- Ba2Ge4Mo2O15 (P21): ML-r2SCAN+rVV10 (remark: without LO-TO splitting) highest zone-center phonon frequency 928 cm⁻¹
- Cs<sub>4</sub>UTeCl<sub>8</sub>O<sub>4</sub> (C2/c): ML-HSE06 hybrid DFT estimated band gap 3.22 eV
- Ag<sub>3</sub>Sn<sub>6</sub>As (Pm): ML-r2SCAN meta-GGA formation energy 0.07 eV per atom
- a-Al<sub>2</sub>O<sub>3</sub>-SiO<sub>2</sub>-MgO (molar ratio 43.9:37.4:18.7): ML-r2SCAN with HSE06's shift (remark: a learned potential made the glass; this method failed a lab check) estimated Tauc gap 5.75 eV